1. La9AlGa3RhAu2 [Pm, monoclinic]: ML-DFT-r2SCAN figure of merit ρ0λ 39.6 ×10⁻¹⁶ Ω m²
2. Mg6Sc5Al6ZnNi13 [R-3m, rhombohedral]: ML-DFT-r2SCAN figure of merit ρ0λ 17.0 ×10⁻¹⁶ Ω m²
3. Y2MnPdPt2Al3 [Amm2, orthorhombic]: ML-DFT-r2SCAN figure of merit ρ0λ 19.5 ×10⁻¹⁶ Ω m²
4. CuGeAsSe [Pmn21, orthorhombic]: ML-DFT-r2SCAN figure of merit ρ0λ 285 ×10⁻¹⁶ Ω m²
5. Sc9Ir5Ge8 [Immm]: ML-DFT-r2SCAN figure of merit ρ0λ 28.5 ×10⁻¹⁶ Ω m²
6. ScRu2Si2 [I4/mmm]: ML-DFT-r2SCAN figure of merit ρ0λ 12.5 ×10⁻¹⁶ Ω m²
7. V2CrRu [Fm-3m, cubic]: ML-DFT-r2SCAN figure of merit ρ0λ 15.8 ×10⁻¹⁶ Ω m²
8. ScCu3In3 [Pmmn]: ML-DFT-r2SCAN figure of merit ρ0λ 18.9 ×10⁻¹⁶ Ω m²
9. In3IrPtSi2Sn2 [Amm2, orthorhombic]: ML-DFT-r2SCAN figure of merit ρ0λ 20.1 ×10⁻¹⁶ Ω m²
10. MgIn5Ga2 [I4/mmm, tetragonal]: ML-DFT-r2SCAN figure of merit ρ0λ 8.7 ×10⁻¹⁶ Ω m²
11. IrCu5Al6 [Immm]: ML-DFT-r2SCAN figure of merit ρ0λ 15.9 ×10⁻¹⁶ Ω m²
12. Nb4V8Sn3Bi [Amm2]: ML-DFT-r2SCAN figure of merit ρ0λ 33.4 ×10⁻¹⁶ Ω m²
13. Cr5Mn6Zn [Imm2, orthorhombic]: ML-DFT-r2SCAN figure of merit ρ0λ 18.7 ×10⁻¹⁶ Ω m²
14. Ac3Cu3SiNi6Pd8 [P2/m, monoclinic]: ML-DFT-r2SCAN figure of merit ρ0λ 22.5 ×10⁻¹⁶ Ω m²
15. Sr2CaPt2 [P4/mbm, tetragonal]: ML-DFT-r2SCAN figure of merit ρ0λ 78 ×10⁻¹⁶ Ω m²
16. La2CuZn [Amm2, orthorhombic]: ML-DFT-r2SCAN figure of merit ρ0λ 17.9 ×10⁻¹⁶ Ω m²
17. Ti4Ni15Mg [P4/mmm, tetragonal]: ML-DFT-r2SCAN figure of merit ρ0λ 36.0 ×10⁻¹⁶ Ω m²
18. HfNbSnC [P63mc, hexagonal]: ML-DFT-r2SCAN figure of merit ρ0λ 12.5 ×10⁻¹⁶ Ω m²
19. Sc4Mg3Al [P4/mmm, tetragonal]: ML-DFT-r2SCAN figure of merit ρ0λ 19.7 ×10⁻¹⁶ Ω m²
20. IrIn3 [Cmcm, orthorhombic]: ML-DFT-r2SCAN figure of merit ρ0λ 19.3 ×10⁻¹⁶ Ω m²
21. Ca4Sc4Al6ZnIr [R-3m, rhombohedral]: ML-DFT-r2SCAN figure of merit ρ0λ 26.9 ×10⁻¹⁶ Ω m²
22. tau-Zr2Co21B6: ML-DFT-r2SCAN figure of merit ρ0λ 17.5 ×10⁻¹⁶ Ω m²
23. Al2Zn4Si2PdS2 [Imm2, orthorhombic]: ML-DFT-r2SCAN figure of merit ρ0λ 41.9 ×10⁻¹⁶ Ω m²
24. CaSn4 [Imma, orthorhombic]: ML-DFT-r2SCAN figure of merit ρ0λ 14.7 ×10⁻¹⁶ Ω m²